Estimates for ideal, clean interfaces

## P6/mmm YSi2(10-11) on P63/mmc Sr(10-10)
ML-predicted r²SCAN+rVV10 results
ideal work of separation (W_sep): 1.42 J/m^2